A fitted model's guesses for known or invented materials (not first-principles results)

Compound  Space group  System  Theory  Result
SrGeP2  I-42d  -  ML-r2SCAN+rVV10  isotopically pure average lattice thermal conductivity at 300 K (r2SCAN, BTE) 1.24 W/(m·K)
NaBeH3  P63/mmc  temperature: 300  ML-r2SCAN  isotopically pure average lattice thermal conductivity at 300 K (r2SCAN, BTE) 8.8 W/(m·K)
tetragonal ferrous pyrophosphate (Fe2P2O7)  P4_1, No. 76  evaluated at temperature T = 300 K  ML-r2SCAN  κL (isotopically pure) 2.22 W/(m·K)
cubic Au2BeO4  Fd-3m, No. 227  temperature: 300  ML-r2SCAN  isotopically pure average lattice thermal conductivity at 300 K (r2SCAN, BTE) 20.6 W/(m·K)
FrCo3As2Se2  P21/c  -  ML-r2SCAN  isotopically pure average lattice thermal conductivity at 300 K (r2SCAN, BTE) 2.05 W/(m·K)
Ba3Sr3Ga2N4O3  P-1  at 300 K  ML-r2SCAN  κL (isotopically pure) 1.62 W/(m·K)
triclinic CrMoO7V  P-1, No. 2  evaluated at temperature T = 300 K  ML-r2SCAN+U  κL (isotopically pure) 2.40 W/(m·K)
monoclinic Mg2OSe  Cm, No. 8  evaluated at temperature T = 300 K  ML-r2SCAN+rVV10  κL (isotopically pure) 9.3 W/(m·K)
In2GaP3  Imm2  temperature: 300  ML-r2SCAN  isotopically pure average lattice thermal conductivity at 300 K (r2SCAN, BTE) 48 W/(m·K)
tetragonal Ac2BaS4  I-42d, No. 122  -  ML-r2SCAN+rVV10  isotopically pure average lattice thermal conductivity at 300 K (r2SCAN, BTE) 1.96 W/(m·K)
monoclinic CuLa3S14Si3Sn3  P2_1/m, No. 11  temperature: 300  ML-r2SCAN+rVV10  isotopically pure average lattice thermal conductivity at 300 K (r2SCAN, BTE) 0.68 W/(m·K)
monoclinic Au2CuF8  P2_1/c, No. 14  evaluated at temperature T = 300 K  ML-r2SCAN  κL (isotopically pure) 1.50 W/(m·K)
monoclinic NO8Si3SrTa  P2_1, No. 4  evaluated at temperature T = 300 K  ML-r2SCAN  κL (isotopically pure) 2.46 W/(m·K)
orthorhombic Ga2GeO5  Immm, No. 71  temperature: 300  ML-r2SCAN  isotopically pure average lattice thermal conductivity at 300 K (r2SCAN, BTE) 10.5 W/(m·K)
trigonal MnO6Pt2  P-31m, No. 162  evaluated at temperature T = 300 K  ML-r2SCAN  κL (isotopically pure) 38 W/(m·K)
orthorhombic Ca2MgSb2  Cmc2_1, No. 36  -  ML-r2SCAN  isotopically pure average lattice thermal conductivity at 300 K (r2SCAN, BTE) 1.75 W/(m·K)